ML-r²SCAN predicts that hexagonal Au5Ru2Sc6Zr3 (P-6m2, hexagonal) has a shear modulus of 34.7 GPa.

ML-r²SCAN gives monoclinic P4ZnCu (C2/m, monoclinic) a shear modulus of 45.5 GPa.

ML-r2SCAN+rVV10 predicts that rhombohedral Ba2SbAt (R-3m, rhombohedral) has a shear modulus of 12.8 GPa.

ML-r²SCAN gives tetragonal Mo7Zr (P4/mmm, tetragonal) a shear modulus of 104 GPa.

ML-r²SCAN gives monoclinic Nb2RuNp (P2_1/m, monoclinic) a shear modulus of 43.3 GPa.

ML-r2SCAN+rVV10 predicts that orthorhombic GaYSrSeS3 (Pnma, orthorhombic) has a shear modulus of 28.3 GPa.

ML-GGA-PBEsol predicts that tetragonal ZrSiS (P4/nmm, tetragonal) has a shear modulus of 97 GPa.

ML-r²SCAN predicts that monoclinic Au6Mg5Ca4Ba5 (Cm, monoclinic) has a shear modulus of 11.1 GPa.

ML-r2SCAN+rVV10 predicts that rhombohedral CsAtF2 (R-3m, rhombohedral) has a shear modulus of 7.0 GPa.

ML-r²SCAN gives Zr3Zn2In9Ga6Bi4 (P4/nmm) a shear modulus of 18.5 GPa.

ML-r2SCAN+rVV10 predicts that monoclinic ZnBeMg6Te2Se6 (Pc, monoclinic) has a shear modulus of 19.4 GPa.

ML-r2SCAN+rVV10 predicts that trigonal GdNaCs2H2F4 (P-3m1, trigonal) has a shear modulus of 18.0 GPa.